Estimates, from a fitted model

Each compound, then its ML-estimated band-gap energy [electron volts]
As₂CH₂NaNdO₇ | 4.72
Ca₂N₀.₀₅P₀.₉₅I | 2.44
Sr2AgTeS6 | 1.88
Ag6 Cs1 Nd3 S5 Se3 | 1.76
Zn0.6Hg0.4Se | 1.00
CeLuNbHO5 | 1.76
Ga₂Pb₃S₆ (gallium lead sulfide) | 1.98
Au1 I5 O15 Sr1 | 2.54
RbIn₂Ag₃Te₅ (rubidium indium silver telluride) | 1.12
Eu₀.₉₆Tb₀.₀₄VO₄ (europium terbium vanadium oxide) | 3.27
BiP3(BaO4)3 | 4.01
Zr₀.₉₈Hf₀.₀₂PbS₃ (zirconium hafnium lead sulfide) | 1.46
CdBrCl0.96F0.04 | 4.83
Ge₀.₅₇In₀.₄₃Te | 0.63
Nd₂TiNiO₆ (neodymium titanium nickel oxide) | 2.45
BaYAuSe₃ (barium yttrium gold selenide) | 2.01